Machine-learning estimates for possibly hypothetical materials.

When F6 K1 Mo1 Rb2 [Cmc2₁] is calculated with ML-r²SCAN+U, the vibrational zero-point energy is 36.8 meV/atom.
We ran ML-r²SCAN on Ca1 Mg4 Pd2 Rh6 Th8 Zn3 [Cm] and found that its ε_2 at 633 nm is 18.6.
We ran ML-r²SCAN on Gd5 O12 Ru2 [C2/m] and found that its E(VB) − E(VB−1) in the spin channel of the valence-band maximum is 0.153 eV.
When Na3 O4 P1 [C2/m] is calculated with ML-r²SCAN shifted to the HSE06 gap, the Δn (long-wavelength limit) is 0.0085.
When Al1 Mg2 Mn1 [I4/mmm] is calculated with ML-r²SCAN, the elastic constant C33 is 93 GPa.
When As1 Ba1 Co1 Zn1 [P4/nmm] is calculated with ML-r²SCAN+rVV10, the ε′(633 nm) is -4.9.
When amorphous Ti53Ca34Hf13 oxide is calculated with ML-r²SCAN with HSE06's shift (remark: a learned potential made the glass; this method failed a lab check), the refractive index at a wavelength of 633 nm is 2.116.
We ran ML-r²SCAN on Au1 Mg1 Zn11 [C2/m] and found that its reflectance at a wavelength of 550 nm is 79.9 %.
When Ac1 Mn3 Mo1 O10 Tl1 [Cmmm] is calculated with ML-r²SCAN+U, the lateral contraction ratio ν is 0.305.
We ran ML-r²SCAN on Co1 Ir2 Rh5 [I4/mmm] and found that its DOS at the Fermi level is 0.97 per eV per atom.
When In7 Se11 Tl3 [Pm] is calculated with ML-HSE, the electronic contribution to the polarizability is 85 Å³ per formula unit.
We ran ML-r²SCAN+rVV10 shifted to the HSE06 gap on Rb8OBr3Cl3 [R-3m] and found that its maximum theoretical PV efficiency for a 0.5-micrometer-thick absorber (direct absorption only) is 2.5 %.
When Ir1 Pd4 S1 [Cmmm] is calculated with ML-r²SCAN, the reflectance at a wavelength of 550 nm is 61.8 %.
We ran ML-r²SCAN+rVV10 on F2 Nb1 Te1 [R3̄] and found that its ε_2^inter(3 eV) is 4.38.
When Ge1 Nb7 Pt1 Ti2 [Cmc2₁] is calculated with ML-r²SCAN, the D_calc is 8.92 g/cm³.
We ran ML-r²SCAN+rVV10 on As2 Mn1 Sr2 [Ibam] (at a temperature of 300 K) and found that its percentage of the inverse lifetime of heat-carrying phonons due to four-phonon collisions is 6.4.
We ran ML-r²SCAN+rVV10 on Ba7CaHf3S15 [Cm] (at 300 K) and found that its volumetric heat capacity at constant volume is 1.43 MJ/(m³ K).
When Au3 Ba8 Cu1 [R3̄m] is calculated with ML-r²SCAN+rVV10, the speed of sound (transverse waves) is 1.091 km/s.
When ordered Al₀.₅In₀.₅TeSe [P3̄m1] is calculated with ML-r²SCAN+rVV10, the Debye velocity is 2.01 km/s.
We ran ML-r²SCAN+rVV10 shifted to the HSE06 gap on C₆H₄ScErYO₆ [P2₁2₁2₁] and found that its refractive index at 589 nm for light polarized along c is 1.87.
When SrMgIr2Ga2 [C2221] is calculated with ML-r²SCAN, the reflectance at a wavelength of 633 nm is 54.6 %.
When ZrV6Mn6 [P6/mmm] is calculated with ML-r²SCAN, the spin polarization of the current is 17 %.
We ran ML-r²SCAN+rVV10 on Cu1 Ga1 Ni6 Zn1 [Cmme] and found that its ε_2^inter(0.5 eV) is 88.
When Ca2 La4 Sr5 V1 Zn5 [Pbam] is calculated with ML-r²SCAN (remark: probably metallic, and in good metals electrons carry most of the heat), the minimum lattice thermal conductivity is 0.372 W/m·K.